In place of calculations or measurements, all entries below give a machine-learned model's estimate of what the named method would yield. Some random noise has been added.

Surrogate HSE06 defect-pair binding energy (all species neutral, positive for attraction) for a complex of the B interstitial and interstitial Al at nearest-neighbour separation in Si: 2.0 eV.
The surrogate HSE06 number for the neutral complex binding energy of substitutional Li with H substituting for Si as its nearest neighbour in silicon is 2.5 eV.
With the surrogate HSE06 functional, the total binding energy (neutral cluster relative to all its separate neutral parts, positive if bound) for a cluster of two S and one P substituted next to a vacancy in germanium works out to 5.8 eV.
Next is substitutional Ni on the Si site directly beside Co at a site normally held by Ge in SiGe (F-43m), where surrogate HSE06 puts the neutral-pair binding energy at 0.66 eV.
Note on a single S interstitial in the first coordination shell of a single Au atom replacing Si in SiGe, ordered as zinc blende (the real alloy is random): binding energy (cost of moving the two defects far apart, all species neutral) with surrogate HSE06 is 1.17 eV.
The surrogate HSE06 defect-defect binding energy for a single Ni atom replacing Ge and the Hf_i defect side by side in germanium (remark: all defects neutral) is about 2.5 eV.
We consider the C_Ge substitutional defect as a nearest neighbour of a single Na atom replacing Ge in SiGe, ordered as zinc blende (the real alloy is random), for which the surrogate HSE06 binding energy (neutral pair relative to its separate neutral parts, positive if bound) is 0.4 eV.
For the complex binding energy (sum of the two neutral formation energies minus that of the neutral pair) of SiGe, ordered as zinc blende (the real alloy is random) with vanadium at an interstitial site sitting right next to an interstitial Ru atom, surrogate HSE06 yields 0.93 eV.
Turning to interstitial Pt added to a single In4V defect in Ge (Fd-3m), the surrogate HSE06 capture energy (drop in energy on adding one neutral interstitial to the neutral cluster) amounts to 1.4 eV.
